Surrogate-model predictions

At the ML-estimated r2SCAN level, interstitial P atoms carrying total charge +5 in BeO (wurtzite) shows a migration energy of 3.57 eV.
At the estimated r2SCAN level, the Pd_Si-V_Si pair in TiSi2 in Fddd (C54) shows a long-range migration barrier of 1.16 eV.